Surrogate-model predictions

Within ML-estimated r2SCAN+rVV10, monoclinic TaSb2(10-1) grown on cubic Au(100) is found to have a work per unit area to separate the interface into two free surfaces of 1.53 J/m². monoclinic AlNbO4(20-1) grown on orthorhombic ZnAs(010) was studied in ML-estimated r2SCAN+rVV10, where its work per unit area to separate the interface into two free surfaces equals 0.44 J/m². cubic Al(110) grown on cubic BN(110) was studied in ML-estimated r2SCAN+rVV10 (remark: this method failed a lab check: work of separation), where its work per unit area to separate the interface into two free surfaces equals 1.08 J/m². Within ML-estimated r2SCAN+rVV10, orthorhombic BaBr2(100) grown on tetragonal CaO2(001) is found to have a work per unit area to separate the interface into two free surfaces of 0.28 J/m². Within ML-estimated r2SCAN+rVV10, cubic SrTl(110) grown on tetragonal Pb2ZrTiO6(100) [perovskite (110)] (remark: this method failed a lab check: work of separation) is found to have a work per unit area to separate the interface into two free surfaces of 1.94 J/m². Fd-3m YPt2(100) on P-4m2 Si3Ge(110) [diamond structure (100)] was studied in ML-estimated r2SCAN+rVV10 (remark: this method failed a lab check: work of separation), where its work per unit area to separate the interface into two free surfaces equals 3.6 J/m². Within ML-estimated r2SCAN+rVV10, Fm-3m Pt(111) on P63/m Ba4Ta2O9(0001) (remark: this method failed a lab check: work of separation) is found to have a work per unit area to separate the interface into two free surfaces of 0.65 J/m². Within ML-estimated r2SCAN+rVV10, Im-3m W(100) on C2/m TaAs2(20-1) is found to have a work per unit area to separate the interface into two free surfaces of 3.92 J/m². rhombohedral Ti8C5(01-12) grown on cubic Si(100) was studied in ML-estimated r2SCAN+rVV10 (remark: this method failed a lab check: work of separation), where its work per unit area to separate the interface into two free surfaces equals 2.58 J/m². Within ML-estimated r2SCAN+rVV10, Fd-3m YNi2(110) on R-3 MgTiO3(01-12) (remark: this method failed a lab check: work of separation) is found to have a work per unit area to separate the interface into two free surfaces of 1.74 J/m². Within ML-estimated r2SCAN+rVV10, W(111) [Im-3m] grown on tetragonal Pt2Si(100) is found to have a work per unit area to separate the interface into two free surfaces of 4.3 J/m². Within ML-estimated r2SCAN+rVV10, rhombohedral InBO3(10-11) grown on tetragonal CuBS2(101) is found to have a work per unit area to separate the interface into two free surfaces of 1.24 J/m². Fm-3m Ag(110) on Fm-3m DyH2(111) was studied in ML-estimated r2SCAN+rVV10, where its work per unit area to separate the interface into two free surfaces equals 1.65 J/m². cubic YAg(111) grown on cubic Co2FeAl(111) was studied in ML-estimated r2SCAN+rVV10, where its work per unit area to separate the interface into two free surfaces equals 3.39 J/m². cubic Rh(111) grown on tetragonal SrHCl(001) was studied in ML-estimated r2SCAN+rVV10 (remark: this method failed a lab check: work of separation), where its work per unit area to separate the interface into two free surfaces equals 0.65 J/m². orthorhombic IrSi(011) grown on cubic ScS(100) was studied in ML-estimated r2SCAN+rVV10, where its work per unit area to separate the interface into two free surfaces equals 2.12 J/m². rhombohedral LaAlO3(10-14) grown on cubic Ca2Ta2O7(110) was studied in ML-estimated r2SCAN+rVV10, where its work per unit area to separate the interface into two free surfaces equals 1 J/m². Within ML-estimated r2SCAN+rVV10, cubic TbHg(110) grown on monoclinic InNbO4(010) (remark: this method failed a lab check: work of separation) is found to have a work per unit area to separate the interface into two free surfaces of 2.36 J/m². Fm-3m Cu(100) on Pm-3m SrTl(100) was studied in ML-estimated r2SCAN+rVV10, where its work per unit area to separate the interface into two free surfaces equals 2.03 J/m². Within ML-estimated r2SCAN+rVV10, Pnnm RuSb2(101) on Pm-3m BaZrO3(100) is found to have a work per unit area to separate the interface into two free surfaces of 1 J/m². Within ML-estimated r2SCAN+rVV10, the La(001)/polar orthorhombic hafnia-structured HfO2(210) interface (remark: this method failed a lab check: a work of adhesion's change between two substrates) is found to have a reversible work per unit area to separate the interface into two free surfaces of 1.74 J/m². Within ML-estimated r2SCAN+rVV10, Ni(001) on AlF3(10−10) (rhombohedral trifluoride structure) (remark: this method failed a lab check: a work of adhesion's change between two substrates) is found to have a reversible work per unit area to separate the interface into two free surfaces of 0.31 J/m². Fddd RuAl2(001) on Immm Sr2PdO3(001) was studied in ML-estimated r2SCAN+rVV10, where its work per unit area to separate the interface into two free surfaces equals 0.95 J/m². monoclinic Li3TaO4(001) grown on cubic Ba2MgWO6(100) was studied in ML-estimated r2SCAN+rVV10, where its work per unit area to separate the interface into two free surfaces equals 2.29 J/m². rhombohedral CaSnO3(10-14) grown on rhombohedral Ba3As2O8(01-12) was studied in ML-estimated r2SCAN+rVV10, where its work per unit area to separate the interface into two free surfaces equals 1.14 J/m². Within ML-estimated r2SCAN+rVV10, P41212 TeO2(100) on I-42d CuBSe2(110) is found to have a work per unit area to separate the interface into two free surfaces of 0.36 J/m². cubic NiAl(110) grown on hexagonal WN(10-12) was studied in ML-estimated r2SCAN+rVV10, where its work per unit area to separate the interface into two free surfaces equals 3.49 J/m². cubic MgAu(111) grown on hexagonal WS2(0001) was studied in ML-estimated r2SCAN+rVV10 (remark: this method failed a lab check: work of separation), where its work per unit area to separate the interface into two free surfaces equals 0.74 J/m². cubic ScPt(110) grown on hexagonal Nb2GaC(10-10) was studied in ML-estimated r2SCAN+rVV10, where its work per unit area to separate the interface into two free surfaces equals 2.58 J/m². P63/mmc Cr2AlC(0001) on I4/mmm WSi2(101) was studied in ML-estimated r2SCAN+rVV10, where its work per unit area to separate the interface into two free surfaces equals 4.66 J/m². Within ML-estimated r2SCAN+rVV10, tetragonal Pt3Ge(112) grown on hexagonal ZrB2(0001) is found to have a work per unit area to separate the interface into two free surfaces of 4.95 J/m². P213 FeSi(100) on F-43m ZnTe(100) was studied in ML-estimated r2SCAN+rVV10, where its work per unit area to separate the interface into two free surfaces equals 1.67 J/m².